Please note that all values here are machine-learned estimates of the indicated method's results, not actual calculations or measurements. Some random noise has been added.

Entry for an extra vanadium atom between lattice sites at the boundary between Si (110) and a film of HfRu (remark: an idealized interface): surrogate r²SCAN segregation energy = -2.6 eV.
Question: For a substitutional Co impurity at the In site next to a F interstitial defect (Co_In–F_i) in CuAu-type As2GaIn (ordered alloy), what is the binding energy of the complex for neutral pair from neutral constituents (energy cost of separating the pair) in surrogate HSE? Answer: about 0.7 eV.
At the surrogate r²SCAN level, the segregation energy (minimum dopant energy over interface sites minus its energy within the semiconductor) for N at an interstitial site at the interface between Mo<sub>3</sub>Ge and Ge (111) (remark: an idealized interface) is about -1.8 eV.
We report the surrogate HSE complex binding energy (neutral pair from neutral constituents, positive means attraction) for the (H_i + Sb_O) complex in fluorite CeO2 as about 1.6 eV.
The entry for TaN-terminated tungsten carbide-structured TaN (10-11) coated with Pd (001), with O impurities at 3.3e14 cm⁻² at the boundary (remark: this method has passed no lab check, and failed one on pairs that react) records the surrogate r2SCAN+rVV10 relaxed film-substrate work of separation as about 2.0 J m-2.
Method: surrogate HSE; property: pairing energy (neutral defects, positive = bound); structure: Fe_Ge–Be_Ge in Ge; value: about 0.52 eV.
The surrogate HSE number for the E_bind (positive means attraction) for neutral defects of Mn on Al's site next to interstitial Fe in zinc-blende AlAs (F-43m) is about 1.38 eV.
According to surrogate r²SCAN, the minimum segregation energy (interface minus semiconductor interior, at the most favourable site) for a substitutional Se atom in the interfacial region of Lu/Si (111) (remark: an idealized interface) equals -3.3 eV.
Here the pair binding energy (neutral pair from neutral constituents, energy released on pairing) for the Sr-Y pair (Sr_Ge–Y_Ge) in diamond-cubic germanium (Fd-3m) is given by surrogate HSE as 2.55 eV.
The value we adopt for the surrogate HSE binding energy (positive if they attract) (between neutral defects) of a substitutional selenium impurity at the oxygen site next to a substitutional vanadium impurity at the germanium site in tetragonal GeO2 is about -0.7 eV.
The predicted sequential binding energy (energy with which the preformed neutral cluster holds one further neutral interstitial) for the vacancy-dopant cluster Ge3V in silicon (Si) after capturing the B_i defect, using surrogate HSE, is 6.7 eV.
The surrogate r²SCAN best-site segregation energy for a single Li interstitial placed at the a-Hf<sub>0.5</sub>Zr<sub>0.5</sub>O<sub>1.45</sub>N<sub>0.36</sub>-on-Si (001) interface (remark: an idealized interface; a learned potential made the glass) is about -1.3 eV.
For Zn on Si's site next to interstitial Zr in zinc-blende SiGe (F-43m, an ordered alloy), the binding energy (positive if they attract) (between neutral defects) expected from surrogate HSE is 2.2 eV.
Evaluating the interfacial work of separation (both surfaces relaxed, impurity retained by the one that binds it more strongly) for quartz-structured GeO<sub>2</sub> (0001) coated with Ir (111), with 11.9 atoms/nm² of H at the boundary (remark: not checked against measurements) with surrogate r²SCAN gives about 0.0 J m-2.
For Sn (100) deposited over an amount of B equivalent to 1.25 ML on TiSi (001) (remark: not checked against measurements), the surrogate r²SCAN interfacial work of separation (both surfaces relaxed, impurity retained by the one that binds it more strongly) is 0.9 J m-2.
When Sc at an interstitial site at the plane of contact between Sn and Si (001) (remark: an idealized interface) is treated with surrogate r²SCAN, the segregation energy (energy change on moving the dopant from inside the semiconductor to its most stable interface site) is about -1.8 eV.
Result for the W (110)/ZrC (110) interface after the addition of 11.2 atoms/nm² of B (remark: this method has passed no lab check, and failed one on pairs that react), surrogate r2SCAN+rVV10 level, work of separation after relaxation: 4.64 J m-2.
